Estimates for ideal, clean interfaces

estimated r²SCAN+rVV10 gives NbB(111)/NbAs$_{2}$(10$\bar{1}$) a separation work of 2.38 J/m2.
estimated r²SCAN+rVV10 predicts that PdGa(100)/ZnSb$_{2}$O$_{6}$(100) (remark: this method failed a lab check: work of separation) has a separation work of 1.57 J/m2.
estimated r²SCAN+rVV10 gives Ir(110)/LaPt$_{2}$(110) a separation work of 4.73 J/m2.
estimated r²SCAN+rVV10 predicts that Cmcm BaPdS2(110) on I-42d ZnSiAs2(101) has a separation work of 0.51 J/m2.
estimated r²SCAN+rVV10 predicts that YPt$_{3}$(100)/SrP(10$\bar{1}$0) (remark: this method failed a lab check: work of separation) has a separation work of 2.76 J/m2.
estimated r²SCAN+rVV10 gives Pnma NiGe(001) on P63/mmc Mg(10-10) a separation work of 1.91 J/m2.
estimated r²SCAN+rVV10 predicts that ThSe(100)/YP(100) has a separation work of 1.33 J/m2.
estimated r²SCAN+rVV10 gives the WSi$_{2}$(110)/Ru(0001) interface (remark: this method has passed no lab check, and failed one on pairs that react) an ideal work of separation (W$_{sep}$) of 4.98 J/m2.
estimated r²SCAN+rVV10 predicts that the GaPO$_{4}$(01$\bar{1}$2)/Mg(0001) interface (remark: this method failed a lab check: a work of adhesion's change between two substrates) has an ideal work of separation (W$_{sep}$) of 1.52 J/m2.
estimated r²SCAN+rVV10 gives I4/mcm Ta2Ni(110) on F-43m GaSb(111)A (remark: this method failed a lab check: work of separation) a separation work of 3.18 J/m2.
estimated r²SCAN+rVV10 gives YSi(001)/LaCu$_{2}$(10$\bar{1}$0) a separation work of 2.84 J/m2.
estimated r²SCAN+rVV10 gives ErNiSb(110)/SnO$_{2}$(110) a separation work of 1.83 J/m2.
estimated r²SCAN+rVV10 gives the Ta-terminated Ta$_{2}$N(10$\bar{1}$1)/Ce(111) interface (remark: this method has passed no lab check, and failed one on pairs that react) an ideal work of separation (W$_{sep}$) of 3.76 J/m2.
estimated r²SCAN+rVV10 gives Ta$_{2}$B(101)/Ta$_{2}$O$_{5}$(100) (remark: this method failed a lab check: work of separation) a separation work of 2.76 J/m2.
estimated r²SCAN+rVV10 predicts that the α-silicon nitride-type Si$_{3}$N$_{4}$(10$\bar{1}$0)/CoAl(110) interface (remark: this method failed its lab check) has an ideal work of separation (W$_{sep}$) of 2.56 J/m2.
estimated r²SCAN+rVV10 gives TiAl(110)/cubic C(111) (remark: this method failed a lab check: work of separation) a separation work of 5.53 J/m2.
estimated r²SCAN+rVV10 predicts that MgPd(110)/ZrRu(100) has a separation work of 3.12 J/m2.
estimated r²SCAN+rVV10 predicts that hexagonal La(0001)/GaPO$_{4}$(0001) (remark: this method failed a lab check: work of separation) has a separation work of 3.07 J/m2.
estimated r²SCAN+rVV10 gives C2/m Hf2Te(100) on Pm-3n Nb3Pt(110) a separation work of 2.96 J/m2.
estimated r²SCAN+rVV10 gives SnO$_{2}$(100)/MgCN$_{2}$(01$\bar{1}$2) a separation work of 0.68 J/m2.
estimated r²SCAN+rVV10 predicts that the YF$_{3}$(111)/Pt(111) interface (remark: this method failed a lab check: a work of adhesion's change between two substrates) has an ideal work of separation (W$_{sep}$) of 0.59 J/m2.
estimated r²SCAN+rVV10 predicts that TaIr$_{3}$(110)/RuS$_{2}$(100) (remark: this method failed a lab check: work of separation) has a separation work of 2.82 J/m2.
estimated r²SCAN+rVV10 gives NiSb(0001)/SrHg(100) a separation work of 2.22 J/m2.
estimated r²SCAN+rVV10 predicts that Pm-3n W(100) on I-42d SiO2(100) (remark: this method failed a lab check: work of separation) has a separation work of 2.82 J/m2.
estimated r²SCAN+rVV10 gives ZrW$_{2}$(100)/NdHg(100) a separation work of 3.67 J/m2.
estimated r²SCAN+rVV10 gives Fd-3m LiGa(111) on P-3m1 Rb2PtC2(10-10) (remark: this method failed a lab check: work of separation) a separation work of 0.26 J/m2.
estimated r²SCAN+rVV10 gives the ScPO$_{4}$(100)/AgMg(110) interface (remark: this method failed a lab check: a work of adhesion's change between two substrates) an ideal work of separation (W$_{sep}$) of 0.78 J/m2.
estimated r²SCAN+rVV10 predicts that Ta(110)/ZrMo$_{2}$(100) has a separation work of 4.52 J/m2.
estimated r²SCAN+rVV10 predicts that Zr(10$\bar{1}$0)/CoPt(100) has a separation work of 5.12 J/m2.
estimated r²SCAN+rVV10 predicts that ZrB$_{2}$(10$\bar{1}$1)/Ni$_{3}$P(110) has a separation work of 3.12 J/m2.
estimated r²SCAN+rVV10 gives Fm-3m Ni(110) on Pnma NiSi(111) a separation work of 4.72 J/m2.
estimated r²SCAN+rVV10 predicts that the HfGeO$_{4}$(001)/Tl(0001) interface (remark: this method failed a lab check: a work of adhesion's change between two substrates) has an ideal work of separation (W$_{sep}$) of 0.5 J/m2.